Surrogate-model predictions

- Pnma LaRhO3(001) on I-42d CuInS2(110): surrogate r2SCAN+rVV10 work of separation 1.64 J m⁻²
- P21/c MoO2(10-1) on R-3 BaSnF6(01-12): surrogate r2SCAN+rVV10 (remark: this method failed a lab check: work of separation) work of separation 0.72 J m⁻²
- film of Pb (111) on ZnF<sub>2</sub> (100): surrogate r2SCAN+rVV10 (remark: this method has passed no lab check, and failed one on pairs that react) work of separation 0.37 J m⁻²
- B2 SmRh (110)/monoclinic YTaO<sub>4</sub> (001) stack: surrogate r2SCAN+rVV10 (remark: this method failed a lab check: work of separation) work of separation 1.64 J m⁻²